Machine-learning estimates, not calculations

{"compound": "hexagonal CdSe(10-10) with a monoclinic Nb6C5(110) overlayer", "method": "ML-r²SCAN+rVV10", "remark": "this method failed a lab check: work of separation", "work of separation [J/m²]": 1.69}
{"compound": "tetragonal Cu2HgGeS4(103) with a hexagonal Ti(0001) overlayer", "method": "ML-r²SCAN+rVV10", "remark": "this method failed a lab check: work of separation", "work of separation [J/m²]": 3.79}
{"compound": "Cc Cu2SnS3(010) on Pa-3 SrN2O6(110)", "method": "ML-r²SCAN+rVV10", "work of separation [J/m²]": 0.43}
{"compound": "cubic BaF2(111) with a cubic FeS2(100) overlayer", "method": "ML-r²SCAN+rVV10", "work of separation [J/m²]": 0.57}
{"compound": "B2 NdZn(111) with a B2 TbZn(100) overlayer", "method": "ML-r²SCAN+rVV10", "work of separation [J/m²]": 2.83}
{"compound": "Pnma Ir3Si4(100) on I-4 ZnAl2Se4(100)", "method": "ML-r²SCAN+rVV10", "remark": "this method failed a lab check: work of separation", "work of separation [J/m²]": 1.08}
{"compound": "hexagonal Re(10-10) with a hexagonal Nb3Se4(11-20) overlayer", "method": "ML-r²SCAN+rVV10", "work of separation [J/m²]": 2.06}
{"compound": "cubic KCl(110) with a cubic GaN(110) overlayer", "method": "ML-r²SCAN+rVV10", "work of separation [J/m²]": 0.72}